Calculated results with some random noise added

At the approximate HSE06 level, the Sc_Hf-V_O complex in polar orthorhombic HfO2 shows a binding energy of the pair in charge state -1 of -0.07 eV.